Estimates for ideal, clean interfaces

tin (100)–zirconium carbide (110) interface by ML-estimated r2SCAN+rVV10 (remark: this method has passed no lab check, and failed one on pairs that react) → separation work 2.7 J m-2
Pm-3m VTc (110)/I-42d copper gallium sulfide (110) by ML-estimated r2SCAN+rVV10 (remark: this method failed a lab check: work of separation) → ideal work of separation (W_sep) 2.6 J m-2
P63/mmc cobalt (10-10)/P21/m Ta2Se3 (10-1) by ML-estimated r2SCAN+rVV10 → ideal work of separation (W_sep) 1.3 J m-2
Fm-3m Pd(110) on P6/mmm BaAg5(0001) by ML-estimated r2SCAN+rVV10 → ideal work of separation (W_sep) 2.9 J m-2
P63mc beryllium oxide (10-10)/Fm-3m lead selenide (110) by ML-estimated r2SCAN+rVV10 → ideal work of separation (W_sep) 0.5 J m-2
Fm-3m aluminum (111)/I41/amd calcium chromate (101) by ML-estimated r2SCAN+rVV10 (remark: this method failed a lab check: work of separation) → ideal work of separation (W_sep) 1.3 J m-2
P63/mcm Hf5Si3(10-10) on C2/m Pt3Si(10-1) by ML-estimated r2SCAN+rVV10 → ideal work of separation (W_sep) 5.1 J m-2
Pm-3m TiIr3 (100)/R-3m cadmium chloride (0001) by ML-estimated r2SCAN+rVV10 (remark: this method failed a lab check: work of separation) → ideal work of separation (W_sep) 1.1 J m-2
Pm-3m Ti3InN (110)/R-3m PdCoO2 (0001) by ML-estimated r2SCAN+rVV10 → ideal work of separation (W_sep) 5.6 J m-2
P-421c Pd4Se (100)/Pm-3m potassium zinc fluoride (110) by ML-estimated r2SCAN+rVV10 (remark: this method failed a lab check: work of separation) → ideal work of separation (W_sep) 0.6 J m-2
R3m nickel(II) sulfide (11-20)/Cmcm tin selenide (010) by ML-estimated r2SCAN+rVV10 (remark: this method failed a lab check: work of separation) → ideal work of separation (W_sep) 0.5 J m-2
F-43m cadmium sulfide (100)/Fm-3m barium magnesium tungstate (100) by ML-estimated r2SCAN+rVV10 → ideal work of separation (W_sep) 1.2 J m-2
Cmcm CaAg (111)/Fm-3m calcium selenide (100) by ML-estimated r2SCAN+rVV10 (remark: this method failed a lab check: work of separation) → ideal work of separation (W_sep) 0.6 J m-2
R-3m PdCoO2 (01-15)/Fm-3m aluminum (100) by ML-estimated r2SCAN+rVV10 → ideal work of separation (W_sep) 3.8 J m-2
copper (111)–polar orthorhombic hafnia-type hafnium oxide (110) interface by ML-estimated r2SCAN+rVV10 (remark: this method failed a lab check: a work of adhesion's change between two substrates) → separation work 1.4 J m-2
Pd(001) on Mo2B(101) (CuAl2 structure) by ML-estimated r2SCAN+rVV10 (remark: this method has passed no lab check, and failed one on pairs that react) → separation work 4.8 J m-2
I-4 InPS4 (100)/Ibam silicon disulfide (100) by ML-estimated r2SCAN+rVV10 → ideal work of separation (W_sep) 0.3 J m-2
I4/m Hf5Te4 (100)/Fm-3m zirconium dodecaboride (110) by ML-estimated r2SCAN+rVV10 → ideal work of separation (W_sep) 2 J m-2
C2221 Y3TaO7 (010)/Pbcm thallium fluoride (100) by ML-estimated r2SCAN+rVV10 → ideal work of separation (W_sep) 0.6 J m-2
Im-3m molybdenum (110)/Fd-3m LaMg2 (110) by ML-estimated r2SCAN+rVV10 → ideal work of separation (W_sep) 2.8 J m-2
Fm-3m aluminum (111)/Pm-3m cesium auride (110) by ML-estimated r2SCAN+rVV10 (remark: this method failed a lab check: work of separation) → ideal work of separation (W_sep) 1 J m-2
titanium (0001)–lanthanum phosphate (010) interface by ML-estimated r2SCAN+rVV10 (remark: this method failed a lab check: a work of adhesion's change between two substrates) → separation work 1.2 J m-2
I4/mcm copper dialuminide (110)/R-3m cadmium cyanamide (11-20) by ML-estimated r2SCAN+rVV10 (remark: this method failed a lab check: work of separation) → ideal work of separation (W_sep) 1.2 J m-2
C2/m Ga4GeO8(001) on P-4m2 AlInAs2(001) [zincblende (100)] by ML-estimated r2SCAN+rVV10 → ideal work of separation (W_sep) 0.8 J m-2
Pnma titanium monoboride (101)/P-62m palladium silicide (10-10) by ML-estimated r2SCAN+rVV10 → ideal work of separation (W_sep) 4 J m-2
Fm-3m LaMg3 (110)/F-43m cadmium selenide (110) by ML-estimated r2SCAN+rVV10 (remark: this method failed a lab check: work of separation) → ideal work of separation (W_sep) 1.4 J m-2
Fm-3m copper (111)/Fm-3m Co2FeAl (100) by ML-estimated r2SCAN+rVV10 → ideal work of separation (W_sep) 3.5 J m-2
AgMg (110)–quartz-type silica (0001) interface by ML-estimated r2SCAN+rVV10 (remark: this method failed a lab check: a work of adhesion's change between two substrates) → separation work 0.3 J m-2
Fe(110) on MoO3(100) (molybdite structure) by ML-estimated r2SCAN+rVV10 (remark: this method failed a lab check: a work of adhesion's change between two substrates) → separation work 1.7 J m-2
Fm-3m platinum (111)/Pm-3m cobalt aluminide (110) by ML-estimated r2SCAN+rVV10 → ideal work of separation (W_sep) 4.5 J m-2
Pm-3m HfRu (110)/I4/mmm tungsten disilicide (001) by ML-estimated r2SCAN+rVV10 → ideal work of separation (W_sep) 4.4 J m-2
Fm-3m lithium sulfide (110)/Cmcm strontium pyrotantalate (010) by ML-estimated r2SCAN+rVV10 → ideal work of separation (W_sep) 1.1 J m-2